# Predictions of a model fitted to DFT (not first-principles results)

Ag$_3$NiCo$_8$Nb$_8$ [P-31m] was studied in ML-r²SCAN, where its predicted band gap E$_g$ equals 0.0 eV.
Within ML-r²SCAN+rVV10, TiCr$_2$O$_8$ [P2$_1$3] is found to have a predicted band gap E$_g$ of 2.3 eV.
Al$_3$CrLa [Pm-3m] was studied in ML-SCAN, where its predicted band gap E$_g$ equals 0.0 eV.
Within ML-r²SCAN+rVV10, BeCdS$_2$ [P4/nmm] is found to have a predicted band gap E$_g$ of 2.1 eV.
HfVCo [Imma] was studied in ML-r²SCAN, where its predicted band gap E$_g$ equals 0.0 eV.
Within ML-optB86b-vdW, Mg$_4$ScY [Immm] is found to have a predicted band gap E$_g$ of 0.0 eV.
Within ML-r²SCAN+rVV10, MgBF$_5$ [C2/c] is found to have a predicted band gap E$_g$ of 7.7 eV.
Ti$_4$Pt$_4$La$_3$ [Immm] was studied in ML-r²SCAN, where its predicted band gap E$_g$ equals 0.0 eV.
Within ML-r²SCAN, Cr$_3$V$_3$Si$_2$ [Pmm2] is found to have a predicted band gap E$_g$ of 0.0 eV.
GeSiAs [R-3m] was studied in ML-r²SCAN, where its predicted band gap E$_g$ equals 0.5 eV.
GaZn$_2$Ru [P4/mmm] was studied in ML-r²SCAN, where its predicted band gap E$_g$ equals 0.0 eV.
Within ML-r²SCAN, Zr6La2As [Amm2] is found to have a predicted band gap E$_g$ of 0.0 eV.